Machine-learning estimates, not calculations

titanium aluminide (001)/hafnium(10-10) interface by surrogate r²SCAN+rVV10 → separation work 4 J m-2
Fm-3m Ag(100) on P63/mcm Ti5Si3(10-10) by surrogate r²SCAN+rVV10 → separation work 2.9 J m-2
tetragonal yttrium disilicide (001)/silver(111) interface by surrogate r²SCAN+rVV10 → separation work 1.9 J m-2
P-3m1 HfSe2(0001) on R-3m GeSb2Te4(0001) by surrogate r²SCAN+rVV10 → separation work 0.3 J m-2